ML estimates (not first-principles results)

Task: estimate the ML-r2SCAN meta-GGA result for NaIn in Fd-3m.
Answer: shear modulus G 15.8 GPa

Q: What does ML-r²SCAN+rVV10 give for (NH3OH)C3H2O2N9 in P1?
A: The shear modulus G is 8.2 GPa.

Task: estimate the ML-DFT (PBEsol) result for Li2CuAsSe4 in I-42m.
Answer: shear modulus G 14.3 GPa

Q: What does ML-r2SCAN meta-GGA give for Zr4Sn2N3 in C2/m?
A: The shear modulus G is 63 GPa.

Q: What does ML-r2SCAN meta-GGA give for Ba3SrZn2Mo2O12 in R3m?
A: The shear modulus G is 63 GPa.

Q: What does ML-r²SCAN+rVV10 give for GaGeAs in Imm2?
A: The shear modulus G is 48.5 GPa.

Task: estimate the ML-r2SCAN meta-GGA result for NaTi(CN2)2 in R-3m.
Answer: shear modulus G 29.2 GPa

Q: What does ML-r2SCAN meta-GGA give for LaCrTc2O7 in I-42m?
A: The shear modulus G is 88 GPa.

Task: estimate the ML-r2SCAN meta-GGA result for Sm2AlC in R-3m.
Answer: shear modulus G 32.9 GPa

Task: estimate the ML-r2SCAN meta-GGA result for Cs2VSbSeS4 in Pnma.
Answer: shear modulus G 5.4 GPa

Task: estimate the ML-r²SCAN+rVV10 result for Rb2MgSiTe4 in I-42m.
Answer: shear modulus G 12.3 GPa

Task: estimate the ML-r²SCAN+rVV10 result for In5Bi2Sb7As in I4122.
Answer: shear modulus G 17.8 GPa